# Estimates from a network trained on simulations for known or invented materials (not first-principles results)

Q: What does ML-r²SCAN+D4 give for a (1 0 0)-oriented surface of Na₃Li₃Sb₂S₈ (space group P1̄, triclinic)?
A: The ionization potential (IP) is 5.83 eV.

Q: What does ML-r²SCAN+rVV10 with HSE06 band edges give for cubic LaAlO₃ (110) on a Sr₂In₂O₅ (100) substrate?
A: The valence band step from Sr₂In₂O₅ to LaAlO₃ is -1.39 eV.